- Li2O3V [Cmcm, no. 63]: ML-r²SCAN+U Weiss temperature -15 K